Estimated by a model fitted to DFT

formula & method & remark & result \\
\hline
Ia-3 La2O3(110) on Pnma SrSnO3(001) & ML-estimated r²SCAN+rVV10 & - & work of interfacial separation 1.78 J/m^2 \\
cubic TiIr₃(100)/bcc Li(100) junction & ML-estimated r²SCAN+rVV10 & - & work of interfacial separation 3.47 J/m^2 \\
Pmn21 AgCd2GaS4(100) on Fm-3m MgO(100) & ML-estimated r²SCAN+rVV10 & - & work of interfacial separation 0.44 J/m^2 \\
β-Ta₂N(11-2-1)/zircon-type CaCrO₄(101) junction & ML-estimated r²SCAN+rVV10 & this method failed a lab check: work of separation & work of interfacial separation 2.57 J/m^2 \\
CuZn(110)/LiGaO₂(010) & ML-estimated r²SCAN+rVV10 & this method failed a lab check: a work of adhesion's change between two substrates & work of separation (WoS) 1.23 J/m^2 \\
Ba(110)/corundum-structured Ga₂O₃(0001) & ML-estimated r²SCAN+rVV10 & this method failed a lab check: a work of adhesion's change between two substrates & work of separation (WoS) 2.21 J/m^2 \\
tetragonal Nb₅Te₄(100)/pyrochlore La₂Zr₂O₇(110) junction & ML-estimated r²SCAN+rVV10 & this method failed a lab check: work of separation & work of interfacial separation 1 J/m^2 \\
hexagonal Zr(10-10)/cubic SrMg(100) junction & ML-estimated r²SCAN+rVV10 & - & work of interfacial separation 2.01 J/m^2 \\
orthorhombic PtGeSe(100)/rock-salt MgO(100) junction & ML-estimated r²SCAN+rVV10 & - & work of interfacial separation 0.58 J/m^2 \\
Pm-3m YPd3(111) on P4/nmm BaZrN2(001) & ML-estimated r²SCAN+rVV10 & this method failed a lab check: work of separation & work of interfacial separation 1.15 J/m^2 \\
body-centered tetragonal In(110)/scheelite-type HfGeO₄(001) junction & ML-estimated r²SCAN+rVV10 & this method failed a lab check: work of separation & work of interfacial separation 0.46 J/m^2 \\
Pd(001) on Bi2O3(−101) (bismite structure) & ML-estimated r²SCAN+rVV10 & this method failed a lab check: a work of adhesion's change between two substrates & work of separation (WoS) 1.24 J/m^2 \\
Pm-3m LaPd3(111) on R-3m B6P(0001) & ML-estimated r²SCAN+rVV10 & this method failed a lab check: work of separation & work of interfacial separation 3.27 J/m^2 \\
P6222 TaGe2(10-10) on Fd-3m Ge(110) & ML-estimated r²SCAN+rVV10 & this method failed a lab check: work of separation & work of interfacial separation 2.17 J/m^2 \\
cubic V₃Sn(100)/cubic LaH₂(111) junction & ML-estimated r²SCAN+rVV10 & - & work of interfacial separation 2 J/m^2 \\
β-Ta₂N(10-10)/cubic LuMg(110) junction & ML-estimated r²SCAN+rVV10 & - & work of interfacial separation 3.38 J/m^2 \\
cubic ZrC(100)/orthorhombic LaFeO₃(100) junction & ML-estimated r²SCAN+rVV10 & this method failed a lab check: work of separation & work of interfacial separation 1.27 J/m^2 \\
cubic LuRh₂(110)/C-type Dy₂O₃(110) junction & ML-estimated r²SCAN+rVV10 & this method failed a lab check: work of separation & work of interfacial separation 1.91 J/m^2 \\
tetragonal MoSi₂(110)/fcc Pt(110) junction & ML-estimated r²SCAN+rVV10 & - & work of interfacial separation 4.87 J/m^2 \\
In(101)/ZnWO₄(010) & ML-estimated r²SCAN+rVV10 & this method failed a lab check: a work of adhesion's change between two substrates & work of separation (WoS) 0.48 J/m^2 \\
hexagonal LaGa₂(0001)/α-MoB(001) junction & ML-estimated r²SCAN+rVV10 & - & work of interfacial separation 2.88 J/m^2 \\
I-42d MgSiAs2(001) on P4mm PbTiO3(210) & ML-estimated r²SCAN+rVV10 & - & work of interfacial separation 1.31 J/m^2 \\
orthorhombic ZnSb(100)/cubic BaO(100) junction & ML-estimated r²SCAN+rVV10 & - & work of interfacial separation 0.4 J/m^2 \\
bcc Na(100)/cubic Ti₂C(100) junction & ML-estimated r²SCAN+rVV10 & - & work of interfacial separation 0.86 J/m^2 \\